Machine-learning estimates, not calculations

## m-HfO2, C(Hf)-P(O) complex
ML-estimated HSE06 results
remark: shallow levels aren't counted
ε(-3/-5) − E_v: 5.49 eV